Note: every value here is a machine-learned estimate of the named method's result; none was calculated or measured. Some random noise has been added.

Based on ML-predicted HSE06, the incremental binding energy (separate cluster and interstitial minus the combined complex, all neutral) for a cluster of one Sn substituted next to a vacancy in diamond-cubic Ge (Fd-3m) after capturing W at an interstitial site is estimated at 2.7 eV.
In this work, the complex binding energy for neutral pair from neutral constituents (positive = bound) for the H_Si-Hfᵢ associate in zinc-blende Si₀.₅Ge₀.₅ (chemically ordered alloy) at the ML-predicted HSE06 level is 2.96 eV.
For a rhenium–phosphorus defect pair (Re_Si–P_Ge) in zinc-blende Si₀.₅Ge₀.₅ (atomically ordered alloy), the binding energy for neutral defects (energy cost of separating the pair) expected from ML-predicted HSE06 is 1.6 eV.
Here the pair binding energy (neutral pair from neutral constituents, positive means attraction) for the Li_Ge-W_i associate in Ge is given by ML-predicted HSE06 as about 1.95 eV.
Entry for the Al$_{\mathrm{Si}}$-Al$_{\mathrm{i}}$ associate in zinc-blende Si$_{0.5}$Ge$_{0.5}$ (F$\bar{4}$3m, alloy in an ordered configuration): ML-predicted HSE06 pairing energy (positive if bound) for neutral pair from neutral constituents = about 1.7 eV.
Within ML-predicted HSE06, the binding energy (positive if they attract) (between neutral defects) for the complex formed by Ge-site Mn and O at an interstitial site (Mn(Ge)–O(i)) in zinc blende Si0.5Ge0.5 (compositionally ordered alloy) comes to about 1.00 eV.
Modelling a pair made of Ni in an interstitial position and vanadium in an interstitial position in Si with ML-predicted HSE06, one finds that the binding energy (positive if they attract) (between neutral defects) is about 1.14 eV.
[ML-predicted HSE06] The interstitial trapping energy (energy before capture minus energy after, neutral charge states throughout) for the complex formed when an extra Mo atom between lattice sites joins the vacancy-dopant cluster Sb2V in diamond cubic elemental silicon is 2.63 eV.
The ML-predicted HSE06 result for the Eb (energy released on pairing) for neutral defects of a nearest-neighbor Auᵢ–Mg_Ge pair in zinc-blende SiGe (F-43m, ordered arrangement of the alloy atoms) is 3.0 eV.
For the full dissociation energy (cost of separating the cluster into a vacancy and individual dopants, all neutral) of the dopant-decorated vacancy Be3SnV in diamond-cubic Ge (Fd-3m), ML-predicted HSE06 yields 2.63 eV.
Modelling a single Cu interstitial trapped by a single In3V defect in α-germanium (remark: all defects neutral) with ML-predicted HSE06, one finds that the binding energy of the added interstitial is about 1.4 eV.
The ML-predicted HSE06 functional places the complex binding energy for neutral pair from neutral constituents (> 0 is attractive) for Al on Si's site next to Ti on Si's site in diamond cubic Si (Fd-3m) at about 0.44 eV.
In ML-predicted HSE06, the sequential binding energy (energy with which the preformed neutral cluster holds one further neutral interstitial) associated with the N interstitial attached to a vacancy with four Ge on neighbouring lattice sites in Si-I is 2.9 eV.
This section concerns Mn on Ge's site next to interstitial H in zinc-blende SiGe (F-43m, an ordered alloy), whose complex binding energy (neutral defects, energy released on pairing) in ML-predicted HSE06 is 2.7 eV.
The short answer is that the ML-predicted HSE06 association energy (neutral defects, positive = bound) for a substitutional H dopant neighboring interstitial Fe in germanium is 2.75 eV.
The ML-predicted HSE06 data give the binding energy for neutral pair from neutral constituents (isolated defects minus complex) for an arsenic substitutional on silicon next to the vanadium interstitial in zinc-blende SiGe (F-43m, chemically ordered alloy) as 0.66 eV.
ML-predicted HSE06 | silver at the silicon position next to a vacancy on the silicon sublattice in zinc-blende SiGe (F4̄3m, ordered alloy) | binding energy (positive if they attract) (between neutral defects) | about 1.5 eV
For the binding energy of the added interstitial of an extra Ti atom between lattice sites trapped by a vacancy decorated with four Sb on adjacent substitutional sites in germanium (remark: all defects neutral), ML-predicted HSE06 yields 1.5 eV.
